Machine-learning estimates.

Compound  Symmetry  Theory  Heat of formation [eV atom⁻¹]
MgGeBi$_2$  P4/nmm  ML-r2SCAN+rVV10  0.1
Ti$_3$Al$_{10}$Zn$_{12}$Ga$_6$B$_2$  P-3m1  ML-r2SCAN meta-GGA  -0.1
LaAu$_3$Se$_2$  P6$_3$/mmc  ML-r2SCAN meta-GGA  -0.8
Mn$_3$Pd$_2$  Cmcm  ML-r2SCAN meta-GGA  -0.4
C2H10Cr2Co2O7  P-1  ML-r2SCAN+U+rVV10  -1.0
C$_{17}$H$_{16}$N$_4$S  P-1  ML-r2SCAN meta-GGA  0.0
Rb$_2$ZrP$_2$  P4$_2$/mcm  ML-r2SCAN+rVV10  -0.8
K3Nb(O2)4  I-42m  ML-r2SCAN meta-GGA  -1.6
Sc$_{15}$Pd$_2$Se$_{20}$S$_6$  I4/mmm  ML-r2SCAN meta-GGA  -1.8
Na2MgCl4  Cmmm  ML-r2SCAN meta-GGA  -2.1
HfTe  Pnma  ML-r2SCAN+rVV10  -0.8
Hf$_4$ZnN$_2$Bi$_2$  R3m  ML-r2SCAN meta-GGA  -0.9
BiMgO$_2$F  P4mm  ML-r2SCAN+rVV10  -2.4
Ti$_5$MnV$_8$CuRh$_5$  P222  ML-r2SCAN meta-GGA  -0.4
Ho3GaTe2  C2/m  ML-r2SCAN+rVV10  -1.3
BaMn$_6$Ge$_6$  P6/mmm  ML-r2SCAN meta-GGA  -0.1
Fe$_4$GeS$_3$  Pm  ML-r2SCAN meta-GGA  -0.3
La4In2PTe  P2/m  ML-r2SCAN+rVV10  -1.2
Zn$_2$LaAlO$_5$  Ima2  ML-HSE06 hybrid DFT  -2.5
NiGe$_4$  P-3m1  ML-optB86b-vdW  0.0
Sc$_2$Ti$_2$CuN$_3$  P6$_3$/mmc  ML-rev-vdW-DF2  -1.6
BRuO$_2$  P1  ML-r2SCAN+rVV10  -1.7
LiV$_{63}$N$_{64}$  Fm-3m  ML-r2SCAN meta-GGA  -1.2
AcTcO$_4$F$_2$  P1  ML-r2SCAN meta-GGA  -2.7
Ta$_3$Al$_{11}$Pd$_3$Au$_2$  R3m  ML-r2SCAN meta-GGA  -0.5
BeScS$_3$  Cmc2$_1$  ML-r2SCAN meta-GGA  -1.4
ZrPdAgZn  F-43m  ML-r2SCAN meta-GGA  -0.4
LaMg$_6$Zn$_2$InAu$_3$  Cmmm  ML-r2SCAN meta-GGA  -0.5
Ba4GaSi3  Pmm2  ML-r2SCAN meta-GGA  -0.5
CoCu$_6$Au$_2$O$_{12}$  P-4m2  ML-r2SCAN meta-GGA  -0.5
GdSnBiAs$_2$O$_8$  Pna2$_1$  ML-r2SCAN meta-GGA  -1.9
Nb$_2$NiTe$_5$  Cmcm  ML-r2SCAN+rVV10  -0.5